Estimates, from a fitted model

Property summary for SrZnSi: ML-estimated highest zone-center phonon frequency, 304 cm⁻¹.